Surrogate-model predictions

ML-hybrid DFT (HSE06) gives the (Nb(Al)–F(i)) defect complex in α-aluminum oxide [R-3c] a pairing energy (Nb(Al)^-2 + F(i)^-1 → (Nb(Al)-F(i))^-3, positive = bound) of -0.12 eV.